Surrogate-model predictions

baddeleyite-type HfO2, N_i interstitial next to a Ni atom at an interstitial site by ML-predicted HSE06 => binding energy evaluated at the conduction band's bottom 0.22 eV
SiC [P63mc], migration of interstitial titanium, 4H, charge 0 by ML-HSE06 => kinetic barrier to long-range diffusion 2.69 eV
wurtzite GaN, nearest-neighbor pair of a Lu_Ga substitution and cadmium in place of one gallium atom by ML-HSE06 => pair binding energy at total charge 0 0.05 eV
θ-Al2O3, Zr_Al substitution beside a Mg_Al substitution by estimated HSE06 (remark: shallow levels aren't counted) => charge transition level (0/-1) below the conduction band minimum 0.7 eV
silicon, complex of Ag on the Si site and interstitial Mn by ML-estimated HSE06 (remark: shallow levels aren't counted) => +2/+1 charge-state transition energy above the VBM 0.09 eV